Estimated by a model fitted to DFT

crystal	functional	remark	result
PtGe2(110)/BiInO3(100) interface	estimated r2SCAN+rVV10	this method failed a lab check: work of separation	interface separation energy 1.21 J/m^2
Cu(111)–Sb2O3(100) (valentinite type) interface	estimated r2SCAN+rVV10	this method failed a lab check: a work of adhesion's change between two substrates	work of interfacial separation per unit area 0.49 J/m^2
Tb(10-11)/ZrRu(110) interface	estimated r2SCAN+rVV10	-	interface separation energy 3.06 J/m^2
Re(0001)–B-terminated MgB2(10−14) (aluminium diboride type) interface	estimated r2SCAN+rVV10	this method has passed no lab check, and failed one on pairs that react	work of interfacial separation per unit area 3.36 J/m^2